Machine-learning estimates for known or invented materials (not calculations).

AlCoSiTc (space group F-43m, no. 216) | ML-r2SCAN meta-GGA | shear modulus: 114 GPa
Nb2O15Pt2Se2Si (space group P1, no. 1) | ML-r2SCAN+rVV10 | shear modulus: 37.6 GPa
Ag3Au5Pd14Sb7 (space group P4/nmm, no. 129) | ML-r2SCAN meta-GGA | shear modulus: 24.8 GPa
Cs2F13Lu2Pa (space group Pmma, no. 51) | ML-r2SCAN meta-GGA | shear modulus: 21.9 GPa
IrMg3Nb4Ru3V (space group R3, no. 146) | ML-r2SCAN meta-GGA | shear modulus: 81 GPa
LaN3SrW2 (space group Cm, no. 8) | ML-r2SCAN meta-GGA | shear modulus: 81 GPa
Ru3Al2Si3 (space group P1) | ML-r2SCAN meta-GGA | shear modulus: 125 GPa
AgBSe2 (space group P42/m) | ML-r2SCAN+rVV10 | shear modulus: 6.3 GPa
MnNb2CoNi2 (space group Cmcm) | ML-DFT (PBEsol) | shear modulus: 97 GPa
Ta7Ti35Ga3Sn19 (space group P-4m2) | ML-r2SCAN meta-GGA | shear modulus: 64 GPa
AlCaCr2Ge5Sn6 (space group P-3m1, no. 164) | ML-r2SCAN meta-GGA | shear modulus: 37.5 GPa
Cr6Ga2Nb9Ti3W6 (space group P1, no. 1) | ML-r2SCAN meta-GGA | shear modulus: 73 GPa
Bi8MoNi8Y7 (space group F-43m, no. 216) | ML-r2SCAN meta-GGA | shear modulus: 48.6 GPa
AuPd9Ta3 (space group P21/c, no. 14) | ML-r2SCAN meta-GGA | shear modulus: 79 GPa
BIn7N14Si14Ta3 (space group P3m1, no. 156) | ML-DFT-LDA | shear modulus: 74 GPa
La5As2Se (space group Pnma) | ML-r2SCAN meta-GGA | shear modulus: 28.3 GPa